Formula	Theory	Remark	n-type SBH [eV]
TiGe2 on GaN(000-1)	ML-r2SCAN with HSE06 band edges	this method failed a lab check	0.79
LaIr2 on Si(110)	ML-r2SCAN with HSE06 band edges	this method failed a lab check	0.57
ScGa–zinc oxide (0001) interface	ML-r2SCAN with HSE06 band edges	this method failed a lab check	-0.64
PtSb on α-Ga2O3(0001)	ML-r2SCAN with HSE06 band edges	this method failed a lab check	1.93
Ti$_2$Ga$_3$–cadmium telluride (001) interface	ML-r2SCAN with HSE06 band edges	this method failed a lab check	0.43
RhGa–diamond(100) interface	ML-r2SCAN with HSE06 band edges	this method failed a lab check	4.59
ScGa–silicon(111) interface	ML-r2SCAN with HSE06 band edges	this method failed a lab check	0.26
palladium ditelluride–AlGaN$_2$(10-10) interface	ML-r2SCAN with HSE06 band edges	this method failed a lab check	1.97
HfW$_2$–aluminum arsenide (110) interface	ML-r2SCAN with HSE06 band edges	this method failed a lab check	0.63
NiSi on 3C-SiC(001)	ML-r2SCAN with HSE06 band edges	this method failed a lab check	0.53
ditantalum silicide–diamond(110) interface	ML-r2SCAN with HSE06 band edges	this method failed a lab check	4.35
Zr$_5$Si$_3$–α-Ga$_2$O$_3$(11-20) interface	ML-r2SCAN with HSE06 band edges	this method failed a lab check	0.29
ScRe2 on Si(111), with segregated Te	ML-r2SCAN with HSE06 band edges	this method failed a lab check	0.23
Hf2Ga3 on InAs(110)	ML-r2SCAN with HSE06 band edges	this method failed a lab check	-0.48
Lu$_3$Si$_5$–InGaP$_2$(001) interface	ML-r2SCAN with HSE06 band edges	this method failed a lab check	0.56
Ti3Rh5 on AlSb(001)	ML-r2SCAN with HSE06 band edges	this method failed a lab check	1.06